Estimated by a model fitted to DFT

Compound	Method	Remark	Work of separation [J/m²]
rhombohedral Ti8C5(0001)/trigonal strontium metaantimonate (11-20) stack	ML-r2SCAN+rVV10	this method failed a lab check: work of separation	5.2
cubic palladium(110)/trigonal silver subfluoride (01-11) stack	ML-r2SCAN+rVV10	-	2.04
hexagonal Ru2B3(10-12)/tetragonal diplatinum silicide (112) stack	ML-r2SCAN+rVV10	-	3.25
cubic cadmium fluoride (111)/cubic gallium nitride (110) stack	ML-r2SCAN+rVV10	-	1.58
orthorhombic beryllium silicon nitride (010)/hexagonal cadmium bromide (0001) [4H polytype] stack	ML-r2SCAN+rVV10	-	0.27
orthorhombic YGe3(010)/orthorhombic silver sulfate (011) stack	ML-r2SCAN+rVV10	this method failed a lab check: work of separation	2.13
P42/nmc ZrO2(001) on R3c BaB2O4(11-20)	ML-r2SCAN+rVV10	-	1.18
gold(001) on La-terminated X1 oxyorthosilicate-structured lanthanum oxyorthosilicate (010)	ML-r2SCAN+rVV10	this method failed a lab check: a work of adhesion's change between two substrates	0.82
tetragonal Hf2Ge(112)/trigonal lanthanum oxide (0001) stack	ML-r2SCAN+rVV10	this method failed a lab check: work of separation	1.77
cubic trivanadium silicide (110)/cubic Cu15Si4(110) stack	ML-r2SCAN+rVV10	-	4.69
orthorhombic zirconium monogermanide (010)/hexagonal cadmium selenide (10-10) stack	ML-r2SCAN+rVV10	this method failed a lab check: work of separation	1.12
orthorhombic calcium bromide (010)/silicon carbide (100) (F-43m) stack	ML-r2SCAN+rVV10	-	1.7
orthorhombic ruthenium diboride (110)/tetragonal Ga2AsP(112) [zincblende (110)] stack	ML-r2SCAN+rVV10	this method failed a lab check: work of separation	2.12
titanium dioxide (100) (P42/mnm)/tetragonal lanthanum oxybromide (001) stack	ML-r2SCAN+rVV10	-	0.22
Fm-3m ScSb(100) on Pm-3n Cr3Si(100)	ML-r2SCAN+rVV10	-	2.03
cubic TmTl(110)/hexagonal tantalum disilicide (10-10) stack	ML-r2SCAN+rVV10	-	2.66
cubic lithium orthoniobate (100)/cubic titanium nickel tin (100) stack	ML-r2SCAN+rVV10	-	0.9
P63/mmc Zr(10-10) on P-6m2 LiPd(0001)	ML-r2SCAN+rVV10	-	3.92
cubic Co2MnSn(100)/tetragonal tin(101) stack	ML-r2SCAN+rVV10	-	3
cubic LaRu2(111)/orthorhombic Pd3Te2(010) stack	ML-r2SCAN+rVV10	-	2.63
orthorhombic tungsten diphosphide (010)/orthorhombic diniobium carbide (100) stack	ML-r2SCAN+rVV10	-	4.46
Fm-3m Na2O(111) on R-3m RbSmS2(11-20)	ML-r2SCAN+rVV10	-	0.55
orthorhombic dimolybdenum carbide (010)/orthorhombic yttrium orthoferrite (110) stack	ML-r2SCAN+rVV10	this method failed a lab check: work of separation	2.56
hexagonal zirconium diboride (0001)/hexagonal copper aluminum oxide (10-10) stack	ML-r2SCAN+rVV10	this method failed a lab check: work of separation	2.54
orthorhombic barium chloride (100)/cubic Ca3SnO(100) stack	ML-r2SCAN+rVV10	-	0.64
cubic NiMnSb(110)/tetragonal magnesium silicon arsenide (101) stack	ML-r2SCAN+rVV10	this method failed a lab check: work of separation	1.38
orthorhombic BaAg2(011)/trigonal bismuth phosphate (10-10) stack	ML-r2SCAN+rVV10	this method failed a lab check: work of separation	1.35
R-3m RbNdS2(10-14) on P63/mmc SrAgP(10-14)	ML-r2SCAN+rVV10	-	0.78
hexagonal tantalum diboride (10-12)/cubic ruthenium aluminide (100) stack	ML-r2SCAN+rVV10	-	5.14
hexagonal strontium(10-11)/cubic LaPb3(110) stack	ML-r2SCAN+rVV10	-	1.52
silicon carbide (110) (F-43m)/monoclinic arsenic triselenide (010) stack	ML-r2SCAN+rVV10	-	1.37
hexagonal LaZn5(0001)/tetragonal V3S(101) stack	ML-r2SCAN+rVV10	-	2.9